Properties predicted by machine learning (not first-principles results).

Crystal & Space group & System & Functional & Remark & Defect formation enthalpy with the Fermi energy at midgap [eV] \\
\hline
CsErCdTe$_{3}$ & Cmcm & Zr-on-Er substitution (Zr$_{Er}$), growth conditions giving the lowest defect formation energy & ML-r²SCAN+rVV10 with HSE06 band edges & further charges may be stable & 0.48 \\